Surrogate-model predictions

formula, method, remark, work of separation [J/m²]
SiGe(110) covered by Sc₃InN(110), surrogate r²SCAN+rVV10, this method failed a lab check: work of separation, 2.4